At the ML-RPBE level, a (10-11) slab of TiZn3In3O5 [P3m1] shows a H adsorption energy (RPBE) of -0.02 eV. At the ML model of the study of adsorption in HSE06 (starting from r2SCAN+rVV10's structures) level, the (11-24) surface of AgAl [P-6m2] shows a DFT-HSE06 adsorption energy of atomic oxygen of -1.19 eV. According to an ML model of the study of adsorption in HSE06+D4 (starting from r2SCAN's structures), a (0001) slab of Th3Au7C2 [R-3m] has a ΔE_ads of N (HSE06-D4) of 1.20 eV. According to ML-RPBE, the (0001) surface of Nb20H6C5N9 [R-3m] has a RPBE adsorption energy of OH of -0.35 eV. At the ML model of the study of adsorption in HSE06 (starting from r2SCAN's structures) level, a (101) slab of Ho2Ti3Si4 [P4_12_12] shows a DFT-HSE06 adsorption energy of atomic chlorine of -2.76 eV. At the ML-RPBE level, a (0001) slab of Zr2Ni2Sn2Te5 [P6_3/mmc] shows a H adsorption energy (RPBE) of 0.25 eV. At the ML model of the study of adsorption in HSE06+D4 (starting from r2SCAN+rVV10's structures) level, a (100) slab of NdNiGaH [P-1] shows a ΔE_ads(CO) at the HSE06-D4 level of -1.82 eV. According to ML-r²SCAN, the (100) surface of HfTiNbZn [P4mm] has a nitrogen adsorption energy calculated with the r²SCAN functional of -3.20 eV. At the ML-RPBE level, a (100) slab of Ca3InAs3 [Pnma] shows a C adsorption energy (RPBE) of 4.08 eV. At the ML-RPBE level, a (102) slab of SnCo5Zr4 [P4/mmm] shows a H adsorption energy (RPBE) of -0.82 eV. At the ML-RPBE level, the (21-30) surface of Zr3Ir2In3 [P-62m] shows a C adsorption energy (RPBE) of 2.07 eV. At the ML-r²SCAN level, the (113) surface of Ga3Ni8 [C2/m] shows a hydrogen adsorption energy calculated with the r²SCAN functional of -0.82 eV.